ML-RPBE gives the (110) surface of Ra4Mn2O [P21/m] a CH3 adsorption energy (RPBE) of 0.49 eV.
an ML model of a dielectric-dependent hybrid with spin–orbit coupling predicts that the interface of PbSn0.25Zr0.75O3 with Ca0.5Ba0.5HfO3, strained to NdScO3 (001) (remark: this method failed a lab check) has an electron barrier from PbZr0.75Sn0.25O3 into Ba0.5Ca0.5HfO3 of 1.66 eV.
ML-r²SCAN gives amorphous Si31Sb59Te10 (at.%) (remark: a learned potential made the glass) a static relative permittivity of 26.8.
ML-HSE06 gives Y3ScSb4O16 [#60] an optical dielectric constant of 3.75.
ML-r²SCAN predicts that La2Pd4PtAs3 (lanthanum palladium platinum arsenide) [#115] has an estimated band gap of 0.00 eV.
ML-r2SCAN+rVV10 predicts that Fm-3m K2PdCl6(100) on P4/nmm PbBrF(001) (remark: this method failed a lab check) has an interface separation energy of 0.21 J/m².
ML-PBEsol with spin–orbit coupling predicts that Ir2SbGa [#225] has an electrical resistivity at 300 K of 34.0 uOhm cm.
ML-r2SCAN+rVV10 with HSE06 band edges predicts that tetragonal SrCu2O2 (100)/orthorhombic InGaN2 (100) [wurtzite (11-20)] has a hole barrier from SrCu2O2 into InGaN2 of -0.29 eV.
ML-r2SCAN+rVV10 gives hexagonal Re (0001) grown on cubic Si (111), coincidence cell 4 (remark: this method failed a lab check) an interface separation energy of 3.80 J/m².
ML-r²SCAN gives a neutral W vacancy in Fe2W3O12 [Pbcn] (W-rich) an energy of formation of 12.08 eV.
ML-r2SCAN+rVV10 with HSE06 band edges gives Pm-3m LaZn(110) on C2/c Nb2O5(100) (remark: this method failed a lab check) a Schottky barrier Φn of 0.24 eV.
ML-r²SCAN gives a neutral germanium vacancy defect in CZGSe (Cu2ZnGeSe4) [#121] (Ge-rich limit) an energy of formation of 2.38 eV.
ML-r²SCAN predicts that ZrN on SiGe(110) has an interfacial energy σ of 1.66 J/m².
ML-r²SCAN predicts that Sn and Pt on each other's sites in PtSn4 [Ccce] (charge: 0) has a defect formation energy E_form of a closely spaced antisite pair of 1.96 eV.
ML-r²SCAN gives a neutral palladium vacancy defect in Pd-Ta compound Pd5Ta3 [#15] (Pd-rich limit) an energy of formation of 2.10 eV.
ML-r2SCAN+rVV10 with HSE06 band edges predicts that P-3m1 HfS2(0001) on Pnma Ca2Ge(011) has a hole barrier from HfS2 into Ca2Ge of -1.52 eV.
ML-r2SCAN and r2SCAN+rVV10 predicts that CsZnP (cesium zinc phosphide) [#6] has a total (electronic + ionic) dielectric constant of 11.1.
ML-r²SCAN gives the (001) surface of Ti2Ta2N3 (titanium tantalum nitride) [#51] a work function φ of 3.05 eV.
ML-r2SCAN+rVV10 with HSE06 band edges predicts that 1L GeSe on a Bi (0001) electrode (remark: this method failed a lab check) has a Schottky barrier Φn of 0.96 eV.
ML-RPBE gives the (115) surface of Ti-Ta-Zn-Cd compound Ti2Ta18Zn3Cd [#99] an oxygen adsorption energy calculated with the RPBE functional of -2.65 eV.
ML-r²SCAN gives the C_P–P_C double antisite in C3H6NO5PZn [#14] (charge: 0) a defect formation energy E_form of a closely spaced antisite pair of 5.07 eV.
ML-r²SCAN gives Cd3(BO3)(AsO4) [#5] an optical dielectric constant of 3.60.
ML-r2SCAN+U gives Lu2W2O7 (lutetium tungsten oxide) [#88] an effective mass of holes of 2.12 m₀.
ML-r2SCAN with HSE06 band edges predicts that a sodium vacancy defect in NaCaN (sodium calcium nitride) [#129] (at the allowed chemical potentials that minimize its formation energy) (remark: further charges may be stable) has a formation energy for EF in the middle of the band gap of 0.79 eV.